Formula	Symmetry	System	Method	Remark	Charge-state transition level (-1/0) referenced to the VBM [eV]
Y₂Si₂O₇	P2₁/c	La_Y defect	ML-DFT-HSE06	further charges may be stable	6.26